Ba₂Li₃Sc₆B₄P₃Se₁₄ (space group P1̄), at 300 K; ML-r2SCAN+rVV10; isotopically pure lattice thermal conductivity: 1.12 W/(m K)